Learned estimates of DFT results for real and hypothetical materials.

## Ni-Mg compound Ni13Mg9 (C2/m)
ML-r2SCAN results
spin polarisation at Fermi level: -37 %

## V-Ir-Pt compound V3IrPt2 (P4/mmm)
ML-r2SCAN results
cohesive energy: 6.01 eV/atom